Read every value below as a machine-learned estimate of what the stated method would give, not as a calculation or measurement. Some random noise has been added.

ML-predicted r²SCAN work of separation after relaxation for the Ag (111)/ReB₂ (11-20) stack with Si impurities at 8.0e14 cm⁻² between the layers (remark: not checked against measurements): 1.36 J m⁻².
Note that the ML-predicted r2SCAN+rVV10 relaxed film-substrate work of separation for Rh (001) on corundum-type Ga₂O₃ (11-20) with 3.9e14 H atoms per square centimetre trapped beneath the film (remark: this method failed a lab check: a work of adhesion's change between two substrates) is 1.64 J m⁻².
Here the interfacial work of separation for the Ca (111)/TiN (110) interface with a sheet density of 5.0e14 H atoms per cm² (remark: not checked against measurements) is given by ML-predicted r²SCAN as about 2.84 J m⁻².
In ML-predicted r2SCAN+rVV10, the relaxed work of separation (impurity left on the energetically preferred surface) associated with the Co (0001)-on-ScPO₄ (100) interface carrying S at a dose of 1.2e15 cm^-2 (remark: this method failed a lab check: a work of adhesion's change between two substrates) is about 0.3 J m⁻².
